Crystal; Space group; Theory; Electron-polaron mass m_pol [m0]
Cs3NiH5; Cmcm; ML-r²SCAN; 2.0